Estimates for ideal, clean interfaces

compound, functional, remark, work of separation W_sep [J/m^2]
ScPd3(100)/LaYO3(100), ML-predicted r²SCAN+rVV10, this method failed a lab check: work of separation, 1.81
Nd2O2S(0001)/Ag3AsS4(010), ML-predicted r²SCAN+rVV10, -, 0.63
Pm-3m MgAu(111) on P-1 Ca2V2O7(100), ML-predicted r²SCAN+rVV10, this method failed a lab check: work of separation, 1.25
Zr2InN(0001)/BaF2(111), ML-predicted r²SCAN+rVV10, this method failed a lab check: work of separation, 0.58
P213 OsSi(110) on P-62m SrP(10-10), ML-predicted r²SCAN+rVV10, -, 2.1
LaRh(010)/SiO2(001) [P4_12_12], ML-predicted r²SCAN+rVV10, this method failed a lab check: work of separation, 2.2
BiI3(01-12)/BaSe3(100), ML-predicted r²SCAN+rVV10, -, 0.51
YGe(001)/SrF2(111), ML-predicted r²SCAN+rVV10, this method failed a lab check: work of separation, 0.77
Pt2Ge(10-10)/Au(111), ML-predicted r²SCAN+rVV10, -, 2.55
NbBO4(110)/AcOBr(001), ML-predicted r²SCAN+rVV10, -, 0.63
Ti5Al2C3(0001)/HfW2(111), ML-predicted r²SCAN+rVV10, -, 5.63
CdZnTe2(001) [zincblende (100)]/B6P(10-11), ML-predicted r²SCAN+rVV10, -, 1.1
PdHg(110)/CdF2(110), ML-predicted r²SCAN+rVV10, this method failed a lab check: work of separation, 0.69
BaAg2(011)/hexagonal GaN(10-10), ML-predicted r²SCAN+rVV10, this method failed a lab check: work of separation, 1.28
I4/mmm Ba2SnO4(001) on I4/mmm Ca4Sb2O(001), ML-predicted r²SCAN+rVV10, -, 0.55
WSi2(001)/hexagonal NbN(10-12), ML-predicted r²SCAN+rVV10, -, 4.01
TiC(110) (rock salt type)–Be(0001) interface, ML-predicted r²SCAN+rVV10, "this method has passed no lab check, and failed one on pairs that react", 4.54
TaNi3(001)/ScVO4(110), ML-predicted r²SCAN+rVV10, this method failed a lab check: work of separation, 1.5
Cu(100)/Zr3O(0001), ML-predicted r²SCAN+rVV10, -, 3.76
ScS(100)/cubic NbN(100), ML-predicted r²SCAN+rVV10, -, 1.04
Fm-3m Al(100) on P42/mnm IrO2(110), ML-predicted r²SCAN+rVV10, -, 4
Pnma LaFeO3(100) on I-42d ZnSnP2(110), ML-predicted r²SCAN+rVV10, -, 1.41
Rh(111)/Ba2ZnSb2(010), ML-predicted r²SCAN+rVV10, this method failed a lab check: work of separation, 1.89
Ti(0001)/CuPN2(110), ML-predicted r²SCAN+rVV10, this method failed a lab check: work of separation, 4.67